According to ML-r2SCAN+rVV10 with HSE06 band edges, Os(0001)/ZrSe2 monolayer (remark: this method failed a lab check) has a Schottky barrier height for electrons of 0.39 eV.

At the ML-r2SCAN+rVV10 with HSE06 band edges level, As(0001)/TiS3 monolayer (remark: this method failed a lab check) shows a Schottky barrier height for electrons of 0.28 eV.

At the ML-r2SCAN+rVV10 with HSE06 band edges level, PdTe2/MoS2 monolayer (remark: this method failed a lab check) shows a Schottky barrier height for electrons of 0.65 eV.

According to ML-r2SCAN+rVV10 with HSE06 band edges, HfTe2/ZrS3 monolayer (remark: this method failed a lab check) has a Schottky barrier height for electrons of 0.27 eV.

At the ML-r2SCAN+rVV10 with HSE06 band edges level, Pd(111)/SnS monolayer (remark: this method failed a lab check) shows a Schottky barrier height for electrons of 0.94 eV.

According to ML-r2SCAN+rVV10 with HSE06 band edges, NiSi2(111)/ZrNCl monolayer (remark: this method failed a lab check) has a Schottky barrier height for electrons of 0.25 eV.

At the ML-r2SCAN+rVV10 with HSE06 band edges level, Cr(110)/GaS monolayer (remark: this method failed a lab check) shows a Schottky barrier height for electrons of 0.86 eV.

At the ML-r2SCAN+rVV10 with HSE06 band edges level, Pb(100)/GaTe monolayer (remark: this method failed a lab check) shows a Schottky barrier height for electrons of 0.49 eV.

According to ML-r2SCAN+rVV10 with HSE06 band edges, AuIn2(111)/PtS2 monolayer (remark: this method failed a lab check) has a Schottky barrier height for electrons of 0.81 eV.

According to ML-r2SCAN+rVV10 with HSE06 band edges, NiAl(110)/WSSe monolayer (Se side down) (remark: this method failed a lab check) has a Schottky barrier height for electrons of 1.08 eV.

According to ML-r2SCAN+rVV10 with HSE06 band edges, WSi2(110)/Sb2Te3 monolayer (remark: this method failed a lab check) has a Schottky barrier height for electrons of -0.22 eV.

At the ML-r2SCAN+rVV10 with HSE06 band edges level, Ti(10-11)/GaTe monolayer (remark: this method failed a lab check) shows a Schottky barrier height for electrons of 0.97 eV.

At the ML-r2SCAN+rVV10 with HSE06 band edges level, monolayer phosphorene on Nb(110) (remark: this method failed a lab check) shows a Schottky barrier height for electrons of 0.60 eV.

According to ML-r2SCAN+rVV10 with HSE06 band edges, monolayer MoSSe (Se side down) on Pb(110) (remark: this method failed a lab check) has a Schottky barrier height for electrons of 0.55 eV.

According to ML-r2SCAN+rVV10 with HSE06 band edges, monolayer GeS on Pd(110) (remark: this method failed a lab check) has a Schottky barrier height for electrons of 1.14 eV.

According to ML-r2SCAN+rVV10 with HSE06 band edges, IrO2(110)/h-BN monolayer (remark: this method failed a lab check) has a Schottky barrier height for electrons of 3.95 eV.

At the ML-r2SCAN+rVV10 with HSE06 band edges level, RhTe2/GaTe monolayer (remark: this method failed a lab check) shows a Schottky barrier height for electrons of 1.07 eV.

According to ML-r2SCAN+rVV10 with HSE06 band edges, Cd(10-10)/BiOCl monolayer (remark: this method failed a lab check) has a Schottky barrier height for electrons of -0.29 eV.

At the ML-r2SCAN+rVV10 with HSE06 band edges level, monolayer GeS on Ag(100) (remark: this method failed a lab check) shows a Schottky barrier height for electrons of 0.78 eV.

According to ML-r2SCAN+rVV10 with HSE06 band edges, monolayer WSSe (Se side down) on Hf(0001) (remark: this method failed a lab check) has a Schottky barrier height for electrons of 0.75 eV.

According to ML-r2SCAN+rVV10 with HSE06 band edges, NiAl(110)/α-In2Se3 monolayer (tetrahedral In down) (remark: this method failed a lab check) has a Schottky barrier height for electrons of 0.56 eV.

At the ML-r2SCAN+rVV10 with HSE06 band edges level, Cu(100)/BiOBr monolayer (remark: this method failed a lab check) shows a Schottky barrier height for electrons of -0.51 eV.

At the ML-r2SCAN+rVV10 with HSE06 band edges level, Au(111)/BiOCl monolayer (remark: this method failed a lab check) shows a Schottky barrier height for electrons of 0.13 eV.

At the ML-r2SCAN+rVV10 with HSE06 band edges level, graphite/BiOI monolayer (remark: this method failed a lab check) shows a Schottky barrier height for electrons of -0.15 eV.

At the ML-r2SCAN+rVV10 with HSE06 band edges level, RuAl(110)/h-BN monolayer (remark: this method failed a lab check) shows a Schottky barrier height for electrons of 3.05 eV.

At the ML-r2SCAN+rVV10 with HSE06 band edges level, monolayer GaSe on W(111) (remark: this method failed a lab check) shows a Schottky barrier height for electrons of 1.56 eV.

At the ML-r2SCAN+rVV10 with HSE06 band edges level, AuAl2(111)/PdS2 monolayer (remark: this method failed a lab check) shows a Schottky barrier height for electrons of 0.65 eV.

At the ML-r2SCAN+rVV10 with HSE06 band edges level, monolayer HfSe2 on Mg(10-10) (remark: this method failed a lab check) shows a Schottky barrier height for electrons of 0.16 eV.

According to ML-r2SCAN+rVV10 with HSE06 band edges, NiSi2(111)/MoS2 monolayer (remark: this method failed a lab check) has a Schottky barrier height for electrons of 0.50 eV.

According to ML-r2SCAN+rVV10 with HSE06 band edges, Ta2Se/GaSe monolayer (remark: this method failed a lab check) has a Schottky barrier height for electrons of 0.50 eV.

According to ML-r2SCAN+rVV10 with HSE06 band edges, TaSe2/MoTe2 monolayer (remark: this method failed a lab check) has a Schottky barrier height for electrons of 1.37 eV.